Estimates, from a fitted model

Columns: ML-estimated linear thermal expansion coefficient [10⁻⁶/K]; ML-estimated Debye temperature [K]; ML-estimated bulk modulus [GPa]; ML-estimated enthalpy of formation ΔH_f [eV/atom]
Mg2.92Be0.08SbN is 14 460 79 -0.75
MnS2O4 is 13 343 41 -1.53
SrLiGaF6 [P-31c] is 17 370 56 -3.46
As4ZnO11 is 9 399 74 -1.46
Na6V2FeHO10 is 16 416 59 -2.11
copper(I) antimonide (Cu3Sb) is 20 262 100 -0.03
Co4Bi6O13 is 11 251 65 -1.27
SrPd3Pb3CO9 is 14 240 70 -1.36
SrPrAgO3 is 10 301 90 -2.58
Ti2N2O is 7.2 628 200 -2.05
Cs2B2Sb2O7 is 20 232 33 -2.12
Eu2AlFeH9 is 16 391 49 -0.47
Mn(FH)2 is 16 406 55 -1.81
Fe0.6Cu1.4 is 16 350 130 0.08
Cd1.86Al1.14O4 is 7.3 386 150 -2.16
Hf3.8Zr0.2TaC4.7 is 7.4 549 260 -1.04
Si0.08Ge1.92Sb2Te5 is 18 180 38 -0.17
Fe0.9934Ti0.0014Nb0.0004Mn0.0028S1.002 is 18 301 65 -0.51
HLa(WO4)2 is 9 303 90 -2.50
RbCuS is 27 197 24 -0.88
FePb3 [Pm-3m] is 21 137 51 0.16
Ho0.95In0.05Br3 is 23 142 18 -2.13
Mg2SbP3 is 4.5 322 50 -0.45
Mg2VHO5 is 10 564 80 -2.54
Hf0.27Mn2N0.585O0.065 is 15 434 150 -0.50
Sr2ZnTe3 is 17 192 35 -1.43
Cs3Sc2O10 is 29 256 37 -1.83
Zn2SiS4 is 9 340 60 -0.97
GaRe3 is 6.9 295 290 -0.05
Ba5C2N6 is 15 219 54 -0.89
K4BeZn6P6 is 19 337 45 -0.53
CeHo2Ni2As3P2 is 12 307 100 -1.16